Machine-learning estimates, not calculations

formula, functional, remark, interface separation energy [J/m^2]
TaS3 (10-1) (P21/m) on top of CsPbBr3 (110) (Pm-3m), estimated r²SCAN+rVV10, this method failed a lab check: work of separation, 0.24
Rh (100) (Fm-3m) on top of Cu2ZnSnS4 (100) (I-4), estimated r²SCAN+rVV10, this method failed a lab check: work of separation, 2.87
LaB6 (111) (Pm-3m) on top of B13C2 (01-12) (R-3m), estimated r²SCAN+rVV10, -, 2.92
Pnma Mg2SiO4(101) on P63/mmc K3Bi(0001), estimated r²SCAN+rVV10, -, 1.38
KTbS2 (10-11) (R-3m) on top of Bi2Se3 (0001) (R-3m), estimated r²SCAN+rVV10, -, 0.21
Pm-3m Ni3Si(111) on P63mc BeO(11-20), estimated r²SCAN+rVV10, this method failed a lab check: work of separation, 1
HoAs (100) (Fm-3m) on top of PmPo (100) (Fm-3m), estimated r²SCAN+rVV10, -, 0.99
Pnma Sr3GeO(100) on I-42d CuBSe2(110), estimated r²SCAN+rVV10, -, 1.39
PdGa (100) (P213) on top of BaHI (001) (P4/nmm), estimated r²SCAN+rVV10, this method failed a lab check: work of separation, 0.5
ZnO (10-10) (P63mc) on top of Ca2Sn (100) (Pnma), estimated r²SCAN+rVV10, -, 1.85
P-3m1 Ho2O2Se(0001) on Cmcm BaPdS2(010), estimated r²SCAN+rVV10, -, 0.48
Co2B (101) (I4/mcm) on top of WC (11-20) (P-6m2), estimated r²SCAN+rVV10, -, 4.4
MoN (11-20) (P63mc) on top of Ge4As2Te7 (0001) (R-3m), estimated r²SCAN+rVV10, this method failed a lab check: work of separation, 1.53
Cu (100) (Fm-3m) on top of KBr (100) (Fm-3m), estimated r²SCAN+rVV10, this method failed a lab check: work of separation, 0.39
Pm-3m RuAl(100) on Cmmm BiTi8O7(010), estimated r²SCAN+rVV10, -, 4.39
YOF (0001) (R-3m) on top of Ta3N5 (001) (Cmcm), estimated r²SCAN+rVV10, -, 0.89
I4/mcm W5Si3(100) on Fm-3m RbBr(100), estimated r²SCAN+rVV10, this method failed a lab check: work of separation, 0.62
TiC (100) (Fm-3m) on top of LiH (100) (Fm-3m), estimated r²SCAN+rVV10, this method failed a lab check: work of separation, 0.84
ThTe (110) (Pm-3m) on top of ZnTe (110) (F-43m), estimated r²SCAN+rVV10, this method failed a lab check: work of separation, 0.87
Ta2C (0001) (P-3m1) on top of Ca3SnO (110) (Pm-3m), estimated r²SCAN+rVV10, this method failed a lab check: work of separation, 1.42
NbRu (101) (P4/mmm) on top of LuMg (100) (Pm-3m), estimated r²SCAN+rVV10, -, 3.35
ThNiSn (100) (F-43m) on top of C (111) (Fd-3m), estimated r²SCAN+rVV10, -, 3.97
Pt (100) (Fm-3m) on top of Ba5Sb4 (100) (Cmce), estimated r²SCAN+rVV10, this method failed a lab check: work of separation, 3.12
PdTe2 (0001) (P-3m1) on top of MnIr (110) (P4/mmm), estimated r²SCAN+rVV10, -, 2.39
LaZn5 (11-21) (P6/mmm) on top of MgF2 (110) (P42/mnm), estimated r²SCAN+rVV10, this method failed a lab check: work of separation, 0.66
BaSiN2 (010) (Cmce) on top of InF3 (01-12) (R-3c), estimated r²SCAN+rVV10, -, 0.75
Fm-3m Co2MnSi(110) on P-6m2 MoC(10-10), estimated r²SCAN+rVV10, -, 4.44
NiTe2 (0001) (P-3m1) on top of NbTe2 (20-1) (C2/m), estimated r²SCAN+rVV10, -, 0.43
Ir (111) (Fm-3m) on top of ScSi (010) (Cmcm), estimated r²SCAN+rVV10, -, 4.03
Fd-3m NdMg2(100) on Fm-3m TbAs(100), estimated r²SCAN+rVV10, -, 1.92
P-6m2 TaN(11-20) on R-3c Ga2O3(0001), estimated r²SCAN+rVV10, this method failed a lab check: work of separation, 2.61
MoN (10-10) (P63mc) on top of Ir (100) (Fm-3m), estimated r²SCAN+rVV10, -, 4.39